Estimates from a network trained on simulations for known or invented materials.

We ran ML-r²SCAN on the (Ni_Ge + Ge_Ni) defect complex in NiGe (space group No. 191) (charge: 0) and found that its swap energy ΔE_swap for two nearby atoms is 2.37 eV.
We ran ML-r²SCAN on CaB7Si8Se24 (space group No. 146) and found that its B0 is 20.2 GPa.
When Cs2Cu2NbTe4 (space group No. 21) is calculated with ML-r²SCAN+rVV10, the heat of formation is -0.72 eV per atom.
We ran ML-r²SCAN on Sr2Mo6Ru2C5N2 (space group No. 5) and found that its predicted Eg is 0.00 eV.
When F vacancy in KNiF3 (space group P63/mmc) is calculated with ML-HSE06 (remark: further charges may be stable), the (+/0) level relative to the valence band maximum is 3.81 eV.
We ran ML-r²SCAN+rVV10 on NaMg4Sb2As (space group No. 123) and found that its electron effective mass m* is 0.30 m₀.
We ran ML-BEEF-vdW, on RPBE's structures on a FeIr4(001) slab (space group No. 10) and found that its adsorption energy ΔE_H calculated with the BEEF-vdW functional is -0.29 eV.
We ran ML-r²SCAN+rVV10 with HSE06 band edges on P63/mmc MoTe2(0001) on Fm-3m GeTe(110) and found that its valence-band edge of MoTe2 above that of GeTe is -0.62 eV.
When BaB4N5H (space group Pnma) is calculated with ML-HSEsol (remark: without LO-TO splitting), the ω_max(Γ) is 3163 cm-1.
We ran ML-GGA-PBEsol on the (110) surface of TiNiSb4Te4Ir2 (space group P2/m) and found that its vacuum work function is 4.72 eV.
We ran ML-r²SCAN, from the Fermi surface on Sb2PtRh (space group No. 7) and found that its direction-averaged plasma frequency is 4.13 eV.
When amorphous Si38Se62 is calculated with an ML model of a learned potential, the mass density ρm is 3.01 g cm⁻³.
When KHf2N3 (space group No. 164) is calculated with ML-r²SCAN, the modulus of rigidity (G) is 92 GPa.
When manganese incorporated on the gallium sublattice in GaAs (space group No. 186) is calculated with ML-r²SCAN with HSE06 band edges (remark: further charges may be stable), the (0/−) level relative to the valence band maximum is 0.18 eV.
We ran ML-r²SCAN on a HfSi3 gate on a-Al2O3 (remark: a learned potential made the glass) and found that its ideal work of separation with unrelaxed surfaces is 1.31 J/m2.
We ran ML-PBEsol+SOC on Sc3NiPt2Rh3 (space group No. 189) and found that its resistivity ρ at 300 K is 32.8 μΩ·cm.